Estimated by a model fitted to DFT

* polar orthorhombic HfO2, P_O-H_i complex: surrogate HSE06 (remark: shallow levels aren't counted) transition level for +8/+6 relative to the VBM 1.01 eV
* 4H-SiC, Cl_Si-Sn_C pair: ML-HSE06 defect-pair binding energy for Cl_Si(-2) + Sn_C(0) → Cl_Si–Sn_C(-2) 1.78 eV